Q: What does ML-r2SCAN+D4 give for Ga2S (space group Cmcm)?
A: The formation enthalpy is -0.3 eV per atom.

Task: estimate the ML-r2SCAN+rVV10 result for the (100) Fr2CaCl4 surface (space group Pnma) (from the bulk band edges).
Answer: ionisation energy 6.6 eV

Q: What does ML-r2SCAN with HSE06's shift give for glassy Si0.59Ba0.31Al0.1O1.64 (remark: a learned potential made the glass; this method failed a lab check)?
A: The predicted Eg (Tauc) is 6.2 eV.

Q: What does ML-DD-r2SCANH with spin-orbit coupling give for K3RbTaV3Mo4S24 (space group P-1)?
A: The predicted bandgap is 2.1 eV.

Task: estimate the ML-HSE06+SOC result for the interface of Ge0.84375Si0.15625 with AlSb0.5625As0.4375, pseudomorphic on InP(001) (remark: this method failed a lab check).
Answer: valence band offset of the first layer with respect to the second layer 0.6 eV

Task: estimate the ML-r2SCAN result for a Nb3Os contact on AlGaSb2 (001).
Answer: specific interfacial energy 0.8 J m-2

Q: What does ML-r2SCAN and r2SCAN+rVV10 give for SrAl2Te4 (space group P61)?
A: The static dielectric constant ε0 is 11.

Q: What does ML-r2SCAN give for Ni3Sn4 on O-terminated diamond(111)?
A: The specific interfacial energy is -2.3 J m-2.